Rough figures, taken from calculations and perturbed at random

At the approximate HSE06 level, the nearest-neighbour pair of one F atom in an interstitial position and Nb occupying one Zr site in monoclinic ZrO2 (space group P21/c) (remark: Nb_Zr–F_i(+2) can rearrange into a lower defect; Nb_Zr–F_i(+2) is lower with its parts further apart; Nb_Zr–F_i can rearrange into a lower defect; the host may rearrange around Nb_Zr–F_i(+2)) shows a transition level below conduction band (+2/+1) of 4.71 eV.
According to approximate HSE06, the Ga_Zn-N_O pair in wurtzite ZnO has a +1/0 transition level relative to the CBM (downward) of 2.05 eV.
At the approximate HSE06 level, oxygen at a nitrogen site next to an extra, interstitial hydrogen atom in h-BN (space group P63/mmc) (remark: O_N–H_i(+2) is lower with its parts further apart) shows a charge transition level (+2/+1) below the conduction band minimum of 5.81 eV.
According to approximate HSE06, N substituting for O in α-Al2O3 (space group R-3c) (remark: N_O(+4) may not be converged) has a ε(+4/+3) measured down from the conduction band edge of 7.67 eV.